1. δ-Ni₂Si(100) contact to cubic RbCaF₃(110): ML-r2SCAN+rVV10 with HSE06 band edges (remark: this method failed a lab check) hole barrier 6.1 eV
2. Hf₃Ru₃Ge₂Si in P6̄2m: ML-r2SCAN meta-GGA mean sound speed 3.4 km/s
3. Sr₆PSeSI₃ in C2/m: ML-r2SCAN+rVV10 formation energy with spin-orbit coupling -1.9 eV/atom
4. AgInTeO6 in Cc: ML-r2SCAN meta-GGA highest longitudinal phonon frequency at gamma 717 cm-1
5. C12H12HoNaO12 in P2221: ML-r2SCAN+rVV10 distance to the next conduction band 0.1 eV
6. Zr-Ag-Mg-In compound Zr₂Ag₃MgIn₄ in P4̄m2: ML-r2SCAN meta-GGA lowest plasma frequency 2.6 eV
7. Cd2BeGe2O7 in P-421m: ML-r2SCAN meta-GGA size of hydrostatic d 0.1 pC/N
8. BiBaO(AsO4) in P-1: ML-r2SCAN meta-GGA Poisson ratio 0.27
9. titanium zinc carbide Ti₂ZnC in R3̄m: ML-r2SCAN meta-GGA lowest plasmon 15 eV
10. SrO3 in Aea2: ML-r2SCAN meta-GGA elastic constant (C12) 55 GPa
11. CdSmCuO3Cl in P4/nmm, at 300 K: ML-r2SCAN meta-GGA four phonon percent of heat carrying phonons scattering 12
12. strontium cobalt ruthenium oxide SrCoRuO₆ in C2: ML-r2SCAN+U elastic constant (C13) 65 GPa
13. Sc₆As₅O in P1: ML-r2SCAN meta-GGA elastic constant (C66) 60 GPa
14. Y-Zn-Ga compound Y₄ZnGa in P4/mmm: ML-r2SCAN meta-GGA elastic constant (C66) 40 GPa
15. V₄H₃₂C₁₃N₈O₁₄ in P4/m: ML-r2SCAN+rVV10 shifted to the HSE06 gap birefringence at long wavelengths 0.06
16. Hg2SnSiP4 in I-4: ML-HSE06 hybrid DFT electronic polarisability 35 Å³ per formula unit